| Compound | Space group | Method | m*_DOS,h [m₀] |
|---|---|---|---|
| Na3Mg2TeO6 | #12 | ML-r2SCAN | 12.6 |
| AcAu3O6 | #12 | ML-r2SCAN | 3.88 |
| Hg2Bi3Cl | #15 | ML-r2SCAN+rVV10 | 1.19 |
| K2YP2S7 | #14 | ML-r2SCAN+rVV10 | 4.0 |
| Pm24Ta2O41 | #16 | ML-r2SCAN | 5.6 |
| K2Rb2H2BrCl | #10 | ML-r2SCAN+rVV10 | 10.9 |
| Li3Sc2NiO6 | #2 | ML-r2SCAN+U | 4.6 |
| Zn2Sn2AsP3 | #5 | ML-r2SCAN | 0.63 |
| MoSbOF9 | #14 | ML-r2SCAN+rVV10 | 24.8 |
| Ba3LaGaSe6 | #167 | ML-r2SCAN+rVV10 | 3.69 |
| NaBaLaTeO6 | #216 | ML-r2SCAN | 7.5 |
| Ba3Se2(TiSe4) | #36 | ML-r2SCAN | 3.50 |
| Cs2Na3MgH7 | #29 | ML-r2SCAN | 3.73 |
| BaSbF5 | C2/c | ML-r2SCAN | 8.1 |
| Pb14H11Cl2N | #4 | ML-r2SCAN+rVV10 | 1.49 |
| Te14H12S6 | C2/c | ML-r2SCAN+rVV10 | 1.83 |